# A fitted model's guesses (not first-principles results)

ML-r²SCAN run on orthorhombic Au4 Sr2 Zn5 (Fmmm, #69) finished: shear modulus = 25.8 GPa
ML-HSE06 run on triclinic F10 La4 Mn1 O8 Te2 (P-1, #2) finished: estimated band gap = 4.61 eV
ML-r2SCAN+rVV10 with HSE06 band edges run on bismuth(01-12)/1L zirconium nitride chloride junction (remark: this method failed a lab check) finished: electron barrier = 0.19 eV
ML-r2SCAN with hybrid band edges run on film of a-Tm0.8Sc0.2O0.91N0.39 on gallium nitride (remark: a learned potential made the glass; this method failed a lab check; 4f levels left out) finished: electron barrier = 0.99 eV